Machine-learning estimates, not calculations

Cmmm Nb5B6(010) on P63/mmc Zn(0001) by surrogate r2SCAN+rVV10 -> separation work 3.33 J m⁻²
P-3m1 PtTe2(0001) on Pnma NiSi(001) by surrogate r2SCAN+rVV10 -> separation work 1.08 J m⁻²
GaSb (110) [F-43m] on LaAlO3 (110) [Pm-3m] by surrogate r2SCAN+rVV10 -> separation work 0.58 J m⁻²
SnSe2 (0001) [P-3m1] on MgSe2 (110) [Pa-3] by surrogate r2SCAN+rVV10 -> separation work 0.24 J m⁻²
SrCuAs (11-20) [P6_3/mmc] on SrIn2P2 (0001) [P6_3/mmc] by surrogate r2SCAN+rVV10 -> separation work 1.69 J m⁻²
Zr3Te (101) [I-4] on Bi2O2Se (101) [I4/mmm] by surrogate r2SCAN+rVV10 (remark: this method failed a lab check: work of separation) -> separation work 2.11 J m⁻²
VTc (110) [Pm-3m] on Ba3SiO5 (112) [I4/mcm] by surrogate r2SCAN+rVV10 (remark: this method failed a lab check: work of separation) -> separation work 0.5 J m⁻²
Si2CN4 (100) [Aea2] on Rb2O (111) [Fm-3m] by surrogate r2SCAN+rVV10 -> separation work 0.53 J m⁻²
HfMo2 (100) [Fd-3m] on SrPd2 (100) [Fd-3m] by surrogate r2SCAN+rVV10 -> separation work 4.1 J m⁻²
K2S3 (110) [Cmc2_1] on Rb2S3 (110) [Cmc2_1] by surrogate r2SCAN+rVV10 -> separation work 0.55 J m⁻²
TiRe (100) [Pm-3m] on Pt2Ge (10-10) [P-62m] by surrogate r2SCAN+rVV10 -> separation work 4.81 J m⁻²
Pnma NiSi(111) on P63/mmc Er(10-10) by surrogate r2SCAN+rVV10 -> separation work 3.82 J m⁻²